Bi4SnC2S [P-6m2] was studied in ML-DFT-r2SCAN, where its elastic stiffness C13 equals 15 GPa.
Within ML-DFT-r2SCAN, RuIr2Ga6Mn3 [R-3m, No. 166] is found to have an elastic stiffness C13 of 92 GPa.
Sn14MnIr [P4/mmm] was studied in ML-DFT-r2SCAN, where its elastic stiffness C13 equals 42 GPa.
Within ML-r2SCAN+U, Bi2Fe3Cr3O11 [Pnnm, No. 58] is found to have an elastic stiffness C13 of 78 GPa.
Within ML-DFT-r2SCAN, Al3NdAu4Sr2 [P-4m2, No. 115] is found to have an elastic stiffness C13 of 61 GPa.
Ni4HfP2 [P4_2/mnm, No. 136] was studied in ML-DFT-r2SCAN, where its elastic stiffness C13 equals 165 GPa.
VRu3S8 [R-3m, No. 166] was studied in ML-r2SCAN+rVV10, where its elastic stiffness C13 equals 30 GPa.
Within ML-DFT-r2SCAN, Pd3Ir5 [Cmmm, No. 65] is found to have an elastic stiffness C13 of 220 GPa.
Y3Ba3CuGa2 [P-62m] was studied in ML-DFT-r2SCAN, where its elastic stiffness C13 equals 23 GPa.
IrNi3Mg4Y [I4_1/a, No. 88] was studied in ML-DFT-r2SCAN, where its elastic stiffness C13 equals 66 GPa.
Within ML-DFT-r2SCAN, ThGe2S6 [Pnma] is found to have an elastic stiffness C13 of 19 GPa.
Within ML-DFT-r2SCAN, Ni3Pt4 [I4/mmm] is found to have an elastic stiffness C13 of 193 GPa.
V3ZrGe3 [Immm, No. 71] was studied in ML-DFT-r2SCAN, where its elastic stiffness C13 equals 69 GPa.
Within ML-DFT-r2SCAN, PdNi3Sr2Ge4 [P-4m2, No. 115] is found to have an elastic stiffness C13 of 78 GPa.
RuHoP2 [Pnma, No. 62] was studied in ML-DFT-r2SCAN, where its elastic stiffness C13 equals 90 GPa.
SnPtO4 [P2/c, No. 13] was studied in ML-DFT-r2SCAN, where its elastic stiffness C13 equals 173 GPa.